Approximate values from a learned model for known or invented materials (not calculations)

CdGeO3 (R-3), neutral Cd vacancy, Cd-rich by ML-r2SCAN -> total moment difference (final − initial) 0.33 Bohr magnetons
Ra4SiP4 (No. 218), neutral Ra monovacancy (V_Ra), Ra-rich by ML-r2SCAN+rVV10 -> total moment difference (final − initial) 0.30 Bohr magnetons